# Predictions of a model fitted to DFT for real and hypothetical materials (not first-principles results)

| Formula | Method | Remark | Conduction band discontinuity ΔEc (positive if higher in the second layer) [eV] |
|---|---|---|---|
| β-Al0.75In0.25GaO3/β-Al1.5Ga0.5O3 on β-Ga2O3(001) | an ML model of a dielectric-dependent hybrid with spin–orbit coupling | this method failed a lab check | 0.8 |
| KNb0.25Ta0.75O3/YLuO3, coherently strained to (001)-oriented SrZr0.5Ti0.5O3 | an ML model of a dielectric-dependent hybrid with spin–orbit coupling | this method failed a lab check | 3.3 |